ML-r2SCAN+U gives MnInMoCl6 (space group P-31c) an energy separation to the next conduction band of the same spin of 0.00 eV.
ML-DFT (r2SCAN) gives Li4PdNiO6 (space group P1, No. 1) an energy separation to the next conduction band of the same spin of 0.12 eV.